# Surrogate-model predictions for materials that may not exist

| Formula | Space group | System | Method | Remark | Result |
|---|---|---|---|---|---|
| IrPd2Ni | P4mm | - | ML-r2SCAN | - | interband ε_2 at 1 eV 80 |
| BaPd2F6 | C2/c | - | ML-r2SCAN | - | slope of E_g versus pressure -7 meV/GPa |
| Co13Mg3 | Amm2 | - | ML-r2SCAN | - | net magnetization 1.352 T |
| WMoNiC | Pmmm | - | ML-r2SCAN | - | smallest intraband plasma frequency 3.74 eV |
| CuSm2Al2 | P4/mbm | - | ML-r2SCAN | - | interband ε_2 at 1 eV 31.1 |
| Li2O2 | Pnma | - | ML-r2SCAN | - | valence-band separation E_v1 − E_v2 0.003 eV |
| SrCu2SnSe4 | I222 | - | ML-r2SCAN with spin–orbit coupling | - | conduction-band spin splitting Δ_c 0.1 meV |
| SrLaZnRuO6 | R-3m | - | ML-r2SCAN | - | estimated smallest direct gap 1.31 eV |
| amorphous As31Sn17Te37S15 | - | - | ML-r2SCAN+rVV10 | a learned potential made the glass | mean coordination number (MCN) 2.7 |
| ordered Ga0.875In0.125P | F-43m | Mn(In) defect | ML-r2SCAN, against HSE06's band edges | - | energy separation between the deepest defect level and the nearest band edge 0.56 eV |
| Pd2RhS2 | Ibam | - | ML-r2SCAN | - | D(E_F) 0.408 per eV per atom |
| RaGa2Fe8Te2Se12 | P21 | - | ML-r2SCAN+rVV10 | - | universal anisotropy index A^U 0.39 |